Machine-learning estimates, not calculations

With ML-estimated HSE06, we obtain for In$_{Y}$-Al$_{Y}$ in cubic Y$_{2}$O$_{3}$ (remark: shallow levels aren't counted) a (0/-2) CTL above the VBM of 5.15 eV.

Calculations on V$_{O}$-Mo$_{Hf}$ in ferroelectric orthorhombic HfO$_{2}$ with ML-estimated HSE06 (remark: shallow levels aren't counted) yield a (+3/+2) CTL above the VBM of 2.8 eV.

With surrogate HSE06, we obtain for Cl$_{i}$-Fe$_{Al}$ in sapphire (Al$_{2}$O$_{3}$) an E$_{b}$ (Fe$_{Al}^{×}$ + Cl$_{i}^{×}$ → (Fe$_{Al}$-Cl$_{i}$)$^{×}$, positive = bound) of 0.94 eV.

With ML-estimated HSE06, we obtain for Ga$_{Hf}$-Cu$_{Hf}$ in ordered Hf$_{0.5}$Zr$_{0.5}$O$_{2}$ (Pc) (ordered alloy structure) an E$_{b}$ (Cu$_{Hf}$′ + Ga$_{Hf}$′ → (Cu$_{Hf}$-Ga$_{Hf}$)′′, positive = bound) of 0.41 eV.

Calculations on Te$_{O}$-Li$_{Ga}$ in monoclinic Ga$_{2}$O$_{3}$ with ML-estimated HSE06 (remark: shallow levels aren't counted) yield a (0/-1) CTL above the VBM of 2.62 eV.

Calculations on interstitial C next to interstitial H in MgO (Fm-3m) with estimated HSE06 yield an E$_{b}$ (C$_{i}$′′ + H$_{i}$′ → (C$_{i}$-H$_{i}$)′′′, positive = bound) of 0.07 eV.

Calculations on Fe$_{i}$-B$_{La}$ in rhombohedral perovskite LaAlO$_{3}$ with ML-predicted HSE06 yield an E$_{b}$ (Fermi level in the middle of the gap, positive = bound) of 1.44 eV.

With estimated HSE06, we obtain for Sn on Al's site next to interstitial Na in zinc-blende AlAs (F-43m) (remark: shallow levels aren't counted) a (+2/0) CTL below the CBM of 0.22 eV.

With surrogate HSE06, we obtain for O on N's site next to interstitial N in β-Si3N4 (P63/m) an E$_{b}$ (O$_{N}^{×}$ + N$_{i}$′ → (O$_{N}$-N$_{i}$)′, positive = bound) of 3.32 eV.

With ML-estimated HSE06, we obtain for Si$_{B}$-Se$_{As}$ in cubic BAs (F$\bar{4}$3m) an E$_{b}$ (Se$_{As}^{•}$ + Si$_{B}^{•}$ → (Se$_{As}$-Si$_{B}$)$^{••}$, positive = bound) of -0.62 eV.

Calculations on Si$_{Ti}$-Cl$_{O}$ in rutile TiO$_{2}$ with ML-HSE06 (remark: shallow levels aren't counted) yield a (+4/+3) CTL above the VBM of 0.3 eV.

Calculations on H$_{i}$-Be$_{Zr}$ in zircon (ZrSiO$_{4}$) with ML-HSE06 (remark: shallow levels aren't counted) yield a (+1/-1) CTL below the CBM of 5.6 eV.